{"formula": "Pt3SeS2", "sg": "P42/mmc", "case": "Pt and S on each other's sites, charge: 0", "xc": "ML-r2SCAN+rVV10", "ΔE for site exchange of a nearby atom pair [eV]": 3.34}
{"formula": "BaIrF6", "sg": "I-4", "xc": "ML-r²SCAN", "remark": "without LO-TO splitting", "highest-frequency Γ mode without LO–TO splitting [1/cm]": 617}
{"formula": "amorphous Hf47Si36La17 oxide", "xc": "ML-r2SCAN+rVV10", "remark": "a learned potential made the glass", "ΔEf [eV atom⁻¹]": -3.47}
{"formula": "Al0.625Ga0.375As/In0.375Ga0.625As0.5625P0.4375 on GaAs(001)", "xc": "ML-HSE06+SOC", "remark": "this method failed a lab check", "valence band offset of the first layer with respect to the second layer [eV]": -0.24}
{"formula": "NbPd3 contact on InAlAs2 (001)", "xc": "ML-r²SCAN", "interfacial energy [J/m^2]": 0.51}
{"formula": "Y2Ir6Sn", "sg": "C2/m", "xc": "ML-r²SCAN", "ħω_p [eV]": 2.79}
{"formula": "amorphous Sb24Ni20S56", "xc": "ML-r2SCAN+rVV10", "remark": "a learned potential made the glass", "ΔEf [eV atom⁻¹]": -0.26}
{"formula": "CoAl(110) on SrHfO3(001) (orthorhombic perovskite structure)", "xc": "ML-r2SCAN+rVV10", "remark": "this method failed a lab check", "interfacial cleavage energy [J/m^2]": 1.53}
{"formula": "MgIrPdGa", "sg": "I-4m2", "xc": "ML-r²SCAN", "ħω_p [eV]": 6.07}
{"formula": "(001)-oriented ordered MoAs1.5P0.5 surface", "sg": "Cm", "xc": "ML-r²SCAN", "vacuum work function [eV]": 4.97}
{"formula": "KTaxNb1−xO3 (x = 0.75)/BiGaO3 heterostructure on Ba0.5Sr0.5TiO3(001)", "xc": "an ML model of a dielectric-dependent hybrid+SOC", "remark": "this method failed a lab check", "valence band offset of the first layer with respect to the second layer [eV]": -0.97}
{"formula": "Ba8V7O22", "sg": "C2/m", "xc": "ML-r²SCAN", "shear modulus [GPa]": 42.7}
{"formula": "La2PtIn3", "sg": "P63/mmc", "xc": "ML-r²SCAN", "ħω_p [eV]": 2.86}
{"formula": "bismuth selenide (0001) with a boron (10-11) overlayer", "xc": "ML-r2SCAN+rVV10", "remark": "this method failed a lab check", "work of separation (WoS) [J/m^2]": 1.64}
{"formula": "Rb2PtCl6", "sg": "Fm-3m", "case": "Pt-site Tb", "xc": "ML-r2SCAN+rVV10 with HSE06 band edges", "remark": "further charges may be stable; 4f levels left out", "acceptor ionization energy (-1/0) [eV]": 1.05}
{"formula": "Ir2ZnGa", "sg": "Fm-3m", "xc": "ML-GGA-PBEsol", "bulk elastic modulus [GPa]": 249}
{"formula": "germanium-arsenic-tellurium-selenium glass (15 at.% Ge, 50 at.% As, 33 at.% Te and 2 at.% Se)", "xc": "ML-r2SCAN+D3", "remark": "a learned potential made the glass", "predicted band gap Eg excluding band-tail states [eV]": 1.13}
{"formula": "Ca2HfZrO6", "sg": "P42/n", "case": "(120) surface", "xc": "ML-r²SCAN", "γ_surf [J/m^2]": 1.36}
{"formula": "ordered ErAl1.5Ga2.5", "sg": "Cmc21", "xc": "ML-r²SCAN", "shear modulus [GPa]": 41.0}
{"formula": "KNdPo2", "sg": "P63/mmc", "xc": "ML-r2SCAN+rVV10", "electron band mass [m₀]": 0.50}
{"formula": "Li2AuF6", "sg": "P42/mnm", "xc": "ML-HSEsol", "predicted bandgap energy [eV]": 2.59}
{"formula": "amorphous Al56B25Ca14Si5 oxide", "xc": "ML-r2SCAN+rVV10", "remark": "a learned potential made the glass", "ΔEf [eV atom⁻¹]": -3.08}
{"formula": "Ga20.4Ta12.3Lu2.5O64.9 glass", "xc": "ML-r2SCAN+rVV10", "remark": "a learned potential made the glass", "mass density ρm [g cm⁻³]": 6.51}
{"formula": "LaScO3", "sg": "P3m1", "case": "temperature: 300", "xc": "ML-r²SCAN", "directionally averaged lattice thermal conductivity κl at 300 K for a monoisotopic composition (Peierls–Boltzmann equation, r2SCAN) [W/m-K]": 3.7}